a stack of two CrPS$_3$ monolayers was studied in ML-r2SCAN+rVV10 (remark: this method failed a lab check), where its work of separation equals 0.27 J/m².